These calculated values have been blurred a little, so none is exact.

For the P-on-As substitutional defect at the interface of In0.5Al0.5As on (001)-oriented In0.5Ga0.5As (1.44×10¹⁴ per cm²), the shift in band alignment of In0.5Al0.5As with respect to In0.5Ga0.5As at the approximate r²SCAN level of theory is 0.01 eV.
The table lists the approximate r2SCAN+rVV10 with HSE06 band edges conduction band step from GeI2 to LaOBr for LaOBr/GeI2 bilayer as 1.18 eV.
Here the pair binding energy for (Mg_Hf-Sn_Hf)^{+} formed from Mg_Hf^{+} + Sn_Hf^{0} (isolated defects minus complex) for a tin–magnesium defect pair (Sn_Hf–Mg_Hf) in monoclinic HfO2 (remark: the host may rearrange around Mg_Hf–Sn_Hf(+1); a lower state of Mg_Hf–Sn_Hf(+1) may be missing; the host may rearrange around Mg_Hf(+1)) is given by approximate PBE0 as 0.10 eV.
For the pair binding energy for (Mg_Hf-Y_Zr)^{3-} formed from Mg_Hf^{2-} + Y_Zr^{-} (isolated defects minus complex) of Mg on Hf's site next to Y on Zr's site in HfZrO4 (Pc, an ordered alloy), approximate r²SCAN yields -0.5 eV.
For Al replacing Ge or Si at the interface between Ge and the Si(110) substrate (0.8×10¹⁴ per cm²), the approximate r²SCAN interface segregation energy E_seg with respect to bulk Si is -0.62 eV.
According to approximate dielectric-dependent hybrid+SOC, the conduction band step from SrZrO3 to LaScO3 for the interface of SrZrO3 with LaScO3 on LaScO3(001) (remark: this method failed a lab check: barrier for electrons) equals 0.78 eV.
The approximate r²SCAN data give the segregation energy E_seg from the In0.5Ga0.5As interior for Ga- or In-site Ge at the In0.5Ga0.5As-on-InP(001) interface (0.72×10¹⁴ per cm²) as 0.1 eV.
Going by approximate r2SCAN+rVV10 with HSE06 band edges, the conduction band step from InSe to MoSTe for MoSTe/InSe bilayer should be about 0.64 eV.
